* amorphous Nb59Zr41 oxide: ML-r²SCAN with HSE06's shift (remark: a learned potential made the glass; this method failed a lab check) predicted optical band gap (Tauc) 4.27 eV